Surrogate-model predictions

{"compound": "hexagonal WB2 (0001) on a cubic HfO2 (111) substrate", "method": "ML-estimated r2SCAN+rVV10", "remark": "this method failed a lab check: work of separation", "work of separation [J/m²]": 1.93}
{"compound": "Rh(111) on ReB2(11−20) (rhenium diboride structure)", "method": "ML-estimated r2SCAN+rVV10", "remark": "this method has passed no lab check, and failed one on pairs that react", "work of separation [J/m²]": 5.24}
{"compound": "hexagonal WN (10-10) on an α-V3S (100) substrate", "method": "ML-estimated r2SCAN+rVV10", "work of separation [J/m²]": 3.1}
{"compound": "D022 NbGa3 (101) on a tetragonal Zr5Te4 (110) substrate", "method": "ML-estimated r2SCAN+rVV10", "work of separation [J/m²]": 1.35}